Source of all values: a machine-learned model estimating the named method's output, not calculations or measurements. Some random noise has been added.

The binding energy (positive means attraction) for neutral pair from neutral constituents that ML-HSE06 assigns to the H-Ru pair (Hᵢ–Ruᵢ) in m-HfO₂ is 1.84 eV.
The ML-HSE06 functional places the pair binding energy (neutral defects, energy cost of separating the pair) for the complex formed by F in an interstitial position and a substitutional W impurity at the Al site in rhombohedral lanthanum aluminium oxide at 2.7 eV.
Going by ML-HSE06, the E_bind (neutral defects, energy cost of separating the pair) for H on O's site next to Re on Zn's site in wurtzite ZnO (P63mc) should be 0.9 eV.
This section concerns a V_O-Y_Be pair in wurtzite BeO (P63mc, no. 186), whose complex binding energy (positive = bound) for neutral pair from neutral constituents in ML-HSE06 is 1.1 eV.
The entry for platinum incorporated on the lanthanum sublattice next to barium incorporated on the aluminum sublattice in rhombohedral LaAlO3 (R-3c, No. 167) records the ML-HSE06 binding energy (positive if they attract) (between neutral defects) as 1.40 eV.
